Estimated by a model fitted to DFT

surrogate hybrid DFT (HSE06) run on baddeleyite (zirconium dioxide), yttrium–sodium complex (Y_{Zr}–Na_{i}) finished: association energy (> 0 is attractive) for (Y_{Zr}–Na_{i})⁰ formed from Y_{Zr}⁻ + Na_{i}⁺ = 0.3 eV
ML-hybrid DFT (HSE06) run on zinc-blende GaSb (space group F-43m), Cl on Sb's site next to Ga on Sb's site finished: association energy (> 0 is attractive) for (Cl_{Sb}–Ga_{Sb})⁻ formed from Cl_{Sb}⁺ + Ga_{Sb}²⁻ = 0.59 eV
surrogate hybrid DFT (HSE06) run on monoclinic InGaZnO4 (IGZO) (space group P2/m), magnesium–sodium complex (Mg_{Ga}–Na_{In}), alloy with ordered site occupancy finished: association energy (> 0 is attractive) for (Mg_{Ga}–Na_{In})⁰ formed from Mg_{Ga}⁰ + Na_{In}⁰ = 0.49 eV
ML-predicted hybrid DFT (HSE06) run on bixbyite indium(III) oxide, magnesium–yttrium complex (Mg_{In}–Y_{In}) finished: association energy (> 0 is attractive) for E_F at the CBM = 0.03 eV
ML-estimated hybrid DFT (HSE06) run on alpha-gallium(III) nitride, antimony–cobalt complex (Sb_{Ga}–Co_{i}) finished: association energy (> 0 is attractive) for (Sb_{Ga}–Co_{i})⁴⁺ formed from Sb_{Ga}²⁺ + Co_{i}²⁺ = -1.9 eV
estimated hybrid DFT (HSE06) run on wurtzite AlN (space group P63mc), As on N's site next to Ni on Al's site finished: association energy (> 0 is attractive) for E_F at midgap = 0.59 eV
ML-hybrid DFT (HSE06) run on 3C-silicon carbide, germanium–hydrogen complex (Ge_{Si}–H_{i}) finished: association energy (> 0 is attractive) for E_F at the CBM = -0.09 eV
ML-estimated hybrid DFT (HSE06) run on rocksalt magnesia, aluminum–arsenic complex (Al_{Mg}–As_{O}) finished: association energy (> 0 is attractive) for E_F at midgap = 1.04 eV
surrogate hybrid DFT (HSE06) run on α-stannous oxide, arsenic–chromium complex (As_{Sn}–Cr_{i}) finished: association energy (> 0 is attractive) for (As_{Sn}–Cr_{i})⁺ formed from As_{Sn}⁻ + Cr_{i}²⁺ = 1.42 eV
ML-predicted hybrid DFT (HSE06) run on α-quartz germania (space group P3_121), lithium–nitrogen complex (Li_{Ge}–N_{O}) finished: association energy (> 0 is attractive) for neutral defects = 3.41 eV
ML-estimated hybrid DFT (HSE06) run on monoclinic ordered Hf0.5Zr0.5O2 (space group Pc), hafnium–vacancy complex (Hf_{Zr}–V_{Hf}), alloy with ordered site occupancy finished: association energy (> 0 is attractive) for (Hf_{Zr}–V_{Hf})⁰ formed from Hf_{Zr}⁰ + V_{Hf}⁰ = 0.13 eV
surrogate hybrid DFT (HSE06) run on zincblende gallium(III) arsenide (space group F-43m), hafnium–potassium complex (Hf_{Ga}–K_{i}) finished: association energy (> 0 is attractive) for (Hf_{Ga}–K_{i})⁰ formed from Hf_{Ga}⁺ + K_{i}⁺ + 2 e⁻ = -0.03 eV
ML-predicted hybrid DFT (HSE06) run on cubic C (carbon) (space group Fd-3m), nitrogen–iron complex (N_{C}–Fe_{i}) finished: association energy (> 0 is attractive) for (N_{C}–Fe_{i})⁻ formed from N_{C}⁻ + Fe_{i}⁰ = 2.68 eV
surrogate hybrid DFT (HSE06) run on low quartz (silicon dioxide), carbon–carbon complex (C_{Si}–C_{i}) finished: association energy (> 0 is attractive) for (C_{Si}–C_{i})²⁻ formed from C_{Si}⁰ + C_{i}²⁻ = 1.95 eV
surrogate hybrid DFT (HSE06) run on wurtzite BeO (space group P63mc), Y on Be's site next to interstitial Li finished: association energy (> 0 is attractive) for (Y_{Be}–Li_{i})⁰ formed from Y_{Be}⁻ + Li_{i}⁺ = 2.61 eV
estimated hybrid DFT (HSE06) run on germanium-I, palladium–tellurium complex (Pd_{Ge}–Te_{Ge}) finished: association energy (> 0 is attractive) for (Pd_{Ge}–Te_{Ge})⁺ formed from Pd_{Ge}⁻ + Te_{Ge}²⁺ = 1.01 eV
ML-predicted hybrid DFT (HSE06) run on zincblende indium(III) phosphide, gallium–antimony complex (Ga_{In}–Sb_{In}) finished: association energy (> 0 is attractive) for (Ga_{In}–Sb_{In})²⁺ formed from Ga_{In}⁰ + Sb_{In}²⁺ = 0.02 eV
surrogate hybrid DFT (HSE06) run on rutile stannic oxide, calcium–lithium complex (Ca_{Sn}–Li_{i}) finished: association energy (> 0 is attractive) for neutral defects = 2.83 eV
ML-predicted hybrid DFT (HSE06) run on tetragonal ZrSiO4 (zirconium orthosilicate) (space group I4_1/amd), tellurium–vacancy complex (Te_{O}–V_{Zr}) finished: association energy (> 0 is attractive) for E_F at midgap = 2.58 eV
ML-predicted hybrid DFT (HSE06) run on BN (space group F-43m), Be on B's site next to Fe on B's site finished: association energy (> 0 is attractive) for (Be_{B}–Fe_{B})⁰ formed from Be_{B}⁻ + Fe_{B}⁺ = 0.97 eV
estimated hybrid DFT (HSE06) run on CuAu-type In0.5Ga0.5As, magnesium–hydrogen complex (Mg_{In}–H_{i}), alloy with ordered site occupancy finished: association energy (> 0 is attractive) for (Mg_{In}–H_{i})⁰ formed from Mg_{In}⁻ + H_{i}⁺ = 0.54 eV
estimated hybrid DFT (HSE06) run on beta-Si3N4 (space group P63/m), Na on Si's site next to Sn on Si's site finished: association energy (> 0 is attractive) for (Na_{Si}–Sn_{Si})³⁻ formed from Na_{Si}³⁻ + Sn_{Si}⁰ = 0.02 eV
ML-estimated hybrid DFT (HSE06) run on orthorhombic HfO2 (hafnia) (space group Pca2_1), arsenic–indium complex (As_{O}–In_{Hf}) finished: association energy (> 0 is attractive) for (As_{O}–In_{Hf})⁶⁺ formed from As_{O}⁷⁺ + In_{Hf}⁻ = 1.84 eV
estimated hybrid DFT (HSE06) run on fluorite calcium fluoride, indium–yttrium complex (In_{Ca}–Y_{Ca}) finished: association energy (> 0 is attractive) for E_F at the CBM = 0.04 eV
ML-hybrid DFT (HSE06) run on diamond cubic silicon (space group Fd-3m), antimony–zinc complex (Sb_{Si}–Zn_{Si}) finished: association energy (> 0 is attractive) for E_F at the VBM = 0.54 eV
ML-predicted hybrid DFT (HSE06) run on zincblende Si0.5Ge0.5, fluorine–iron complex (F_{i}–Fe_{i}), alloy with ordered site occupancy finished: association energy (> 0 is attractive) for (F_{i}–Fe_{i})⁺ formed from F_{i}⁺ + Fe_{i}⁰ = 0.46 eV
ML-hybrid DFT (HSE06) run on 3C-gallium(III) phosphide, manganese–nitrogen complex (Mn_{Ga}–N_{P}) finished: association energy (> 0 is attractive) for neutral defects = 0.37 eV
surrogate hybrid DFT (HSE06) run on anatase (titania), aluminum–molybdenum complex (Al_{Ti}–Mo_{Ti}) finished: association energy (> 0 is attractive) for (Al_{Ti}–Mo_{Ti})⁺ formed from Al_{Ti}⁻ + Mo_{Ti}²⁺ = 0.31 eV
ML-estimated hybrid DFT (HSE06) run on corundum (aluminum oxide), arsenic–carbon complex (As_{Al}–C_{O}) finished: association energy (> 0 is attractive) for (As_{Al}–C_{O})⁰ formed from As_{Al}⁺ + C_{O}⁻ = 3.51 eV
ML-hybrid DFT (HSE06) run on cubic yttria (space group Ia-3), scandium–hydrogen complex (Sc_{Y}–H_{i}) finished: association energy (> 0 is attractive) for E_F at the CBM = -0.21 eV
estimated hybrid DFT (HSE06) run on molybdenite (molybdenum disulphide) (space group P6_3/mmc), yttrium–carbon complex (Y_{Mo}–C_{i}) finished: association energy (> 0 is attractive) for E_F at the VBM = 1.52 eV
ML-estimated hybrid DFT (HSE06) run on cubic zinc sulphide, calcium–zirconium complex (Ca_{Zn}–Zr_{Zn}) finished: association energy (> 0 is attractive) for (Ca_{Zn}–Zr_{Zn})⁰ formed from Ca_{Zn}⁰ + Zr_{Zn}⁰ = 0.14 eV